ML-r2SCAN+U gives monoclinic ScB3O9 (space group Cc, No. 9) an electron effective mass of 8.9 mₑ.
ML-r2SCAN+U gives CaMnO(SeO3) (space group R-3) an electron effective mass of 2.72 mₑ.
ML-r2SCAN predicts that tetragonal Li2WS4 (space group P-42m, No. 111) has an electron effective mass of 1.56 mₑ.
ML-r2SCAN gives monoclinic Bi2MgPdO6 (space group P21/c, No. 14) an electron effective mass of 1.00 mₑ.
ML-r2SCAN gives cubic cesium hexafluoroantimonate (space group Ia-3, No. 206) an electron effective mass of 0.87 mₑ.
ML-r2SCAN+rVV10 gives orthorhombic CaGd2Se4 (space group Cmcm, No. 63) an electron effective mass of 0.58 mₑ.
ML-r2SCAN gives NaGe2N3 (space group Cmc21) an electron effective mass of 0.273 mₑ.
ML-r2SCAN+rVV10 predicts that monoclinic NaTl3In2Cl6 (space group C2/m, No. 12) has an electron effective mass of 0.42 mₑ.
ML-r2SCAN predicts that triclinic ordered CaCd0.75Zn0.25Hf2O6 (space group P-1, No. 2) has an electron effective mass of 0.56 mₑ.
ML-r2SCAN gives Hf3Sn2S8 (space group C2/m) an electron effective mass of 0.58 mₑ.
ML-r2SCAN predicts that monoclinic Ba2SrTi12O27 (space group C2, No. 5) has an electron effective mass of 6.7 mₑ.
ML-r2SCAN+rVV10 predicts that orthorhombic Rb2CuAlP2 (space group Ibam, No. 72) has an electron effective mass of 0.39 mₑ.
ML-r2SCAN+rVV10 predicts that orthorhombic cesium tetrabromothallate(III) (space group P212121, No. 19) has an electron effective mass of 0.72 mₑ.
ML-r2SCAN+rVV10 predicts that orthorhombic Cu8H15C15IN10 (space group Pmn21, No. 31) has an electron effective mass of 2.03 mₑ.
ML-r2SCAN predicts that KSrP3O9 (space group R3) has an electron effective mass of 0.54 mₑ.
ML-r2SCAN+U gives triclinic MgScTi5VO13 (space group P-1, No. 2) an electron effective mass of 6.9 mₑ.
ML-r2SCAN predicts that monoclinic Tl2Ag3(PO4)3 (space group C2/c, No. 15) has an electron effective mass of 0.47 mₑ.
ML-r2SCAN+rVV10 gives MoSe4Br (space group P-1) an electron effective mass of 0.85 mₑ.
ML-r2SCAN+U predicts that monoclinic Li4CrSbO6 (space group C2, No. 5) has an electron effective mass of 0.93 mₑ.
ML-r2SCAN predicts that monoclinic NaAlSeS (space group Cc, No. 9) has an electron effective mass of 0.29 mₑ.
ML-r2SCAN predicts that monoclinic Cs3La3Si2GeO12 (space group Pm, No. 6) has an electron effective mass of 0.80 mₑ.
ML-r2SCAN+rVV10 gives Sr(NH3)2I2 (space group C2/m) an electron effective mass of 0.36 mₑ.
ML-r2SCAN gives rhombohedral KLiB2As2H4O9 (space group R-3, No. 148) an electron effective mass of 0.92 mₑ.
ML-r2SCAN+U predicts that rhombohedral Ca6Zn5O15 (space group R32, No. 155) has an electron effective mass of 1.89 mₑ.
ML-r2SCAN+rVV10 predicts that Cs3RbCl4 (space group Cmmm) has an electron effective mass of 0.43 mₑ.
ML-r2SCAN gives tetragonal yttrium hydride oxide (space group P4/nmm, No. 129) an electron effective mass of 0.60 mₑ.
ML-HSE06 with spin-orbit coupling where it matters, over all directions predicts that Al4GeSb2O (space group P1) (carriers: electrons) has an electron effective mass of 0.271 mₑ.
ML-HSE06 with spin-orbit coupling where it matters, over all directions gives rhombohedral CaGa2Sn2As4 (space group R-3m, No. 166) (carriers: electrons) an electron effective mass of 0.192 mₑ.
ML-HSE06 with spin-orbit coupling where it matters, over all directions predicts that monoclinic LiZnGaSe3 (space group Cm, No. 8) has an electron effective mass of 0.204 mₑ.
ML-r2SCAN gives rhombohedral Sr2SeGe2O8 (space group R-3m, No. 166) an electron effective mass of 0.80 mₑ.
ML-r2SCAN+rVV10 predicts that triclinic Te17H18O3 (space group P-1, No. 2) has an electron effective mass of 0.72 mₑ.
ML-r2SCAN+rVV10 gives hexagonal Fr5AlBr6Cl2 (space group P-6m2, No. 187) an electron effective mass of 0.40 mₑ.